Estimates for ideal, clean interfaces

A15 Nb3Te(111)/hexagonal NbSe2(0001) interface
functional: surrogate r2SCAN+rVV10
work of separation: 2.1 J/m²

Im-3m Nb(100) on Fm-3m Al(100)
functional: surrogate r2SCAN+rVV10
work of separation: 3.6 J/m²

tetragonal Cr5B3(001)/cubic GaAs(100) interface
functional: surrogate r2SCAN+rVV10
remark: this method failed a lab check: work of separation
work of separation: 3.7 J/m²

tetragonal Y2BiO2(101)/rhombohedral MgTiO3(01-12) interface
functional: surrogate r2SCAN+rVV10
remark: this method failed a lab check: work of separation
work of separation: 1.4 J/m²

Chevrel-phase Mo3Te4(01-12)/pyrochlore Bi2Ru2O7(110) interface
functional: surrogate r2SCAN+rVV10
work of separation: 1 J/m²

C15 YNi2(100)/SiO2(001) (I-42d) interface
functional: surrogate r2SCAN+rVV10
remark: this method failed a lab check: work of separation
work of separation: 4.3 J/m²

rhombohedral Y2C(0001)/tetragonal PdHg(111) interface
functional: surrogate r2SCAN+rVV10
work of separation: 3 J/m²

δ-Ni2Si(100)/body-centered tetragonal In(110) interface
functional: surrogate r2SCAN+rVV10
work of separation: 2.5 J/m²

cubic MnSe(100)/monoclinic Ga2O3(100) interface
functional: surrogate r2SCAN+rVV10
work of separation: 0.6 J/m²

orthorhombic SrNbO3(010)/bcc Li(100) interface
functional: surrogate r2SCAN+rVV10
work of separation: 1.3 J/m²

cubic C(100)/HfO2(010) (Pbca) interface
functional: surrogate r2SCAN+rVV10
work of separation: 3.3 J/m²

Ni(111) on SiC(110) (zinc blende structure)
functional: surrogate r2SCAN+rVV10
remark: this method failed its lab check
work of separation: 3.7 J/m²

Pm-3m RuAl(100) on Fd-3m Bi2Ru2O7(111)
functional: surrogate r2SCAN+rVV10
work of separation: 3.2 J/m²

CsCl-type NdCd(111)/α-Mg3Sb2(0001) interface
functional: surrogate r2SCAN+rVV10
remark: this method failed a lab check: work of separation
work of separation: 1.5 J/m²

cubic BaTe(100)/cubic CaO(100) interface
functional: surrogate r2SCAN+rVV10
work of separation: 0.5 J/m²

orthorhombic HfTe5(010)/orthorhombic AuSn4(001) interface
functional: surrogate r2SCAN+rVV10
work of separation: 0.3 J/m²

Heusler Co2FeSi(110)/cubic SrF2(110) interface
functional: surrogate r2SCAN+rVV10
remark: this method failed a lab check: work of separation
work of separation: 1 J/m²

tetragonal MnIr(112)/hexagonal Ti2AlC(0001) interface
functional: surrogate r2SCAN+rVV10
work of separation: 4.7 J/m²

Pm-3m LuPd(110) on Fm-3m Ca(100)
functional: surrogate r2SCAN+rVV10
work of separation: 1.5 J/m²

orthorhombic MgB4(100)/orthorhombic BaSiO3(001) interface
functional: surrogate r2SCAN+rVV10
work of separation: 1 J/m²

rhombohedral MoB2(01-12)/α-Po(100) interface
functional: surrogate r2SCAN+rVV10
work of separation: 1.6 J/m²

tetragonal Mo5Si3(100)/tetragonal ZrSiS(001) interface
functional: surrogate r2SCAN+rVV10
work of separation: 2.1 J/m²

cubic MgRh2O4(100)/chalcopyrite CuInTe2(001) interface
functional: surrogate r2SCAN+rVV10
work of separation: 2.4 J/m²

R-3c AlF3(01-12) on Fm-3m NaH(100)
functional: surrogate r2SCAN+rVV10
work of separation: 0.4 J/m²